1. Nb2O5(111) (B-type pentoxide type)–CuZn(110) interface: ML-r2SCAN+rVV10 (remark: this method failed a lab check) work of separation 0.74 J/m²
2. In0.0625Ga0.9375As0.6875P0.3125/In0.3125Al0.125Ga0.5625As0.625P0.375 on Al0.25Ga0.75P(001): ML-HSE06 with spin–orbit coupling (remark: this method failed a lab check) electron barrier from the first layer into the second -0.15 eV